* BPS4 (boron thiophosphate) (space group I222), N_S center: ML-DD-RSH-CAM (remark: further charges may be stable) transition level above valence band (+1/0) 0.8 eV
* interface of KNbO3 with Ba0.5Ca0.5ZrO3, (001) orientation, at the in-plane lattice constant of BaTiO3: an ML model of a dielectric-dependent hybrid + SOC (remark: this method failed a lab check) hole barrier from the first layer into the second 0.4 eV
* Na2Sc9B16 (space group P-6m2), (20-21) facet: ML-r2SCAN meta-GGA surface energy 1.7 J/m²
* interface of Si0.6875Ge0.3125 with Si0.25Ge0.75, (001) orientation, at the in-plane lattice constant of Ge: ML-HSE06 + SOC (remark: this method failed a lab check) electron barrier from the first layer into the second 0.4 eV
* hexagonal YCu5(0001)/orthorhombic SrHfO3(010) contact, coincidence cell 2: ML-r2SCAN+rVV10 with HSE06 band edges (remark: this method failed a lab check) electron barrier 1.6 eV
* chalcopyrite AgAlTe2(103) with a face-centered cubic Pt(100) overlayer, coincidence cell 2: ML-r2SCAN+rVV10 (remark: this method failed a lab check) work of separation 2.8 J/m²
* cubic potassium metaantimonate: ML-r2SCAN, quasi-harmonic to first order mean linear thermal expansion at 300 K by r2SCAN 11 10⁻⁶/K
* Al(001) on RuB2(110) (ruthenium diboride structure): ML-r2SCAN+rVV10 (remark: this method failed a lab check) work of separation 3.0 J/m²
* a-Si0.61Ti0.39O1.085N0.61: ML-r2SCAN meta-GGA (remark: a learned potential made the glass) static dielectric constant 12
* BiOBr monolayer contacted by Y(0001): ML-r2SCAN+rVV10 with HSE06 band edges (remark: this method failed a lab check) electron barrier -0.7 eV
* CaSc2Si2 (space group I4/mmm), Ca migration by the vacancy mechanism, path: the easiest: ML-r2SCAN on a learned potential's paths migration barrier 1.1 eV
* interface of β-AlIn0.25Ga0.75O3 with β-Al1.5Ga0.5O3, (010) orientation, at the in-plane lattice constant of β-In0.25Ga1.75O3: an ML model of a dielectric-dependent hybrid + SOC (remark: this method failed a lab check) hole barrier from the first layer into the second 0.1 eV
* a-Ge0.55Ta0.26La0.1Al0.09O1.216N0.546: ML-r2SCAN meta-GGA (remark: a learned potential made the glass) formation energy -2.0 eV/atom
* YOI (yttrium oxyiodide) (space group R-3m), (0001) facet: ML-r2SCAN meta-GGA surface energy 0.0 J/m²
* amorphous 89.5SiO2·5.5P2O5·5Al2O3: ML-r2SCAN with HSE06's shift (remark: a learned potential made the glass; this method failed a lab check) predicted Tauc gap 7.6 eV
* Ga6GeAs4Se5 (space group Imm2): ML-r2SCAN meta-GGA hole mass 0.6 m_e